Crystal	Symmetry	Method	ΔHf [eV atom⁻¹]
TiK2Se3	Cm	ML-r2SCAN+rVV10	-1.41